BiNaFe2F8 (C2/m); ML-r²SCAN+U+rVV10; hole mass: 31.1 m_e
Nb2Fe4NiSb3As (P4/mmm); ML-r2SCAN meta-GGA; plasma frequency: 1.95 eV
Sc2PdPt (#225); ML-r2SCAN meta-GGA; bulk modulus: 138 GPa
β-Al1.5In0.5O3/β-AlGaO3 on β-Al1.25Ga0.75O3(010); an ML model of a dielectric-dependent hybrid + SOC (remark: this method failed a lab check); hole barrier from the first layer into the second: -0.19 eV
Li15Ca6NpBi3O24 (#115), at a temperature of 300 K; ML-r2SCAN meta-GGA; isotopically pure lattice thermal conductivity: 3.3 W/(m K)
Mo2P4O15 (#4); ML-r2SCAN meta-GGA; hole mass: 17.2 m_e
AgCd2GaS4(010) with a Ti(10-10) overlayer; ML-r²SCAN+rVV10 (remark: this method failed a lab check); work of separation: 2.85 J/m²
P63/mmc MgMoN2(0001) on R-3m SnSb2Te4(0001); ML-r²SCAN+rVV10 with HSE06 band edges; valence offset (film less substrate): 0.64 eV
TlV(AsO4)2(OH)2 (#2); ML-r²SCAN+U; hole mass: 5.6 m_e
Pd in the Al matrix (T = 550 K); ML-r2SCAN meta-GGA; free energy of segregation to grain boundaries: -0.38 eV
NiCu2Al3 (P-3m1); ML-r2SCAN meta-GGA; plasma frequency: 6.43 eV
LaLuO3 (#62), vanadium atom occupying a lutetium lattice site; ML-r²SCAN with HSE06 band edges (remark: further charges may be stable); transition level above valence band (+1/0): 2.78 eV
LaPtAsO6 (#42); ML-r2SCAN meta-GGA; shear modulus: 58 GPa
Ca2AgAl (Amm2); ML-r2SCAN meta-GGA; plasma frequency: 4.21 eV
amorphous Si58Ga42 oxynitride with 43% N; ML-r2SCAN meta-GGA (remark: a learned potential made the glass); static dielectric constant: 8.6
Fe3Bi on an a-HfSiO4 substrate; ML-r2SCAN meta-GGA (remark: a learned potential made the glass); unrelaxed work of separation: 0.12 J/m²